Machine-learning estimates, not calculations

2H-WS$_{2}$, Ta$_\text{W}$-Mo$_\text{W}$ complex by ML-estimated hybrid DFT (HSE06) -> binding energy (positive if they attract) (between neutral defects) -0.16 eV
beta-Si3N4 (P63/m), Al on Si's site next to Ca on Si's site by ML-hybrid DFT (HSE06) -> binding energy (positive if they attract) (between neutral defects) 0.85 eV
α-quartz SiO2 (P3221), Sn on Si's site next to Sr on Si's site by surrogate hybrid DFT (HSE06) -> binding energy (positive if they attract) (Sn_Si(0) + Sr_Si(-1) → Sn_Si–Sr_Si(-1)) 0.36 eV
monoclinic ZrO$_{2}$, Se$_\text{O}$-N$_\text{O}$ complex by ML-predicted hybrid DFT (HSE06) -> binding energy (positive if they attract) (N_O(+1) + Se_O(0) → N_O–Se_O(+1)) 1.55 eV
2H-WSe$_{2}$ (P6$_{3}$/mmc), Ti$_\text{W}$-Ag$_\text{W}$ complex by surrogate hybrid DFT (HSE06) -> binding energy (positive if they attract) (Ag_W(0) + Ti_W(-1) → Ag_W–Ti_W(-1)) 0.61 eV
monoclinic HfO$_{2}$ (P2$_{1}$/c), Cu$_\text{i}$-v$_\text{O}$ complex by ML-hybrid DFT (HSE06) -> binding energy (positive if they attract) (v_O(0) + Cu_i(+1) → v_O–Cu_i(+1)) 1.59 eV
α-quartz GeO$_{2}$, C$_\text{i}$-C$_\text{O}$ complex by ML-estimated hybrid DFT (HSE06) -> binding energy (positive if they attract) (between neutral defects) 4.02 eV
h-BN (P6$_{3}$/mmc), Cr$_\text{i}$-C$_\text{N}$ complex by estimated hybrid DFT (HSE06) -> binding energy (positive if they attract) (C_N(-1) + Cr_i(+1) → C_N–Cr_i(0)) 2.15 eV